Predictions of a model fitted to DFT for real and hypothetical materials (not simulated directly)

Task: estimate the ML-r2SCAN+rVV10 with HSE06 band edges result for a tetragonal Sr₃Ti₂O₇(001)/rhombohedral Sb₂Te₃(0001) heterostructure.
Answer: valence band offset ΔE_v (positive if lower in Sb₂Te₃) -0.5 eV

Task: estimate the ML-r2SCAN+rVV10 with HSE06 band edges result for a tetragonal CuBSe₂(101)/cubic Li₂Se(110) heterostructure.
Answer: valence band offset ΔE_v (positive if lower in Li₂Se) 1.4 eV

Q: What does ML-r2SCAN+rVV10 with HSE06 band edges give for a tetragonal CaO₂(001)/monoclinic ZnAs₂(100) heterostructure?
A: The valence band offset ΔE_v (positive if lower in ZnAs₂) is -2.1 eV.

Q: What does ML-r2SCAN+rVV10 with HSE06 band edges give for Fm-3m NaCl(110) on Im-3 AgP3(110), fit 2?
A: The valence band offset ΔE_v (positive if lower in AgP₃) is -3.7 eV.

Q: What does ML-r2SCAN+rVV10 with HSE06 band edges give for a tetragonal AlInP₂(100) [zincblende (110)]/rhombohedral Ba₃Nb₂O₈(01-15) heterostructure?
A: The valence band offset ΔE_v (positive if lower in Ba₃Nb₂O₈) is 3.1 eV.

Task: estimate the ML-r2SCAN+rVV10 with HSE06 band edges result for a cubic Cu₃NbS₄(110)/rhombohedral Ca₂Pt₃O₈(0001) heterostructure.
Answer: valence band offset ΔE_v (positive if lower in Ca₂Pt₃O₈) 0.3 eV

Task: estimate the ML-r2SCAN+rVV10 with HSE06 band edges result for a P-AuBr(001)/PbFCl-type LaSF(001) heterostructure.
Answer: valence band offset ΔE_v (positive if lower in LaSF) 1.0 eV

Task: estimate the ML-r2SCAN+rVV10 with HSE06 band edges result for an orthorhombic NdRhO₃(100)/hexagonal CaAgP(10-10) heterostructure (remark: 4f levels left out).
Answer: valence band offset ΔE_v (positive if lower in CaAgP) -1.5 eV

Q: What does ML-r2SCAN+rVV10 with HSE06 band edges give for a monoclinic Zn₃Mo₂O₉(001)/cubic In₂O₃(110) heterostructure?
A: The valence band offset ΔE_v (positive if lower in In₂O₃) is 0.2 eV.

Q: What does ML-r2SCAN+rVV10 with HSE06 band edges give for Fm-3m SrS(100) on F-43m InP(100), fit 2?
A: The valence band offset ΔE_v (positive if lower in InP) is -1.4 eV.

Task: estimate the ML-r2SCAN+rVV10 with HSE06 band edges result for an orthorhombic K₂S₃(110)/tetragonal CuInS₂(101) heterostructure.
Answer: valence band offset ΔE_v (positive if lower in CuInS₂) -0.2 eV

Q: What does ML-r2SCAN+rVV10 with HSE06 band edges give for a ferroelectric orthorhombic HfO₂(100)/tetragonal Dy₂O₂Te(101) heterostructure (remark: 4f levels left out)?
A: The valence band offset ΔE_v (positive if lower in Dy₂O₂Te) is -3.9 eV.